formula, space group, method, elastic shear modulus [GPa]
Sr₃Al₂Te₃Se₃, I-4, ML-r2SCAN+rVV10, 16